Values estimated by a neural network for possibly hypothetical materials (not calculations):

compound & symmetry & method & remark & highest-frequency Γ mode without LO–TO splitting [cm-1] \\
\hline
RbHg₂Br₅ & P2₁/m, monoclinic & ML-r2SCAN+rVV10 & without LO-TO splitting & 240 \\
CaDy₂Hf₂TeO₁₁ & P312, trigonal & ML-DFT-r2SCAN & without LO-TO splitting & 718 \\
LaEr₆PaS₁₃ & R3̄m, rhombohedral & ML-r2SCANh & without LO-TO splitting & 347 \\
NaCaNbO₄ & P4₃22, tetragonal & ML-DFT-r2SCAN & without LO-TO splitting & 824 \\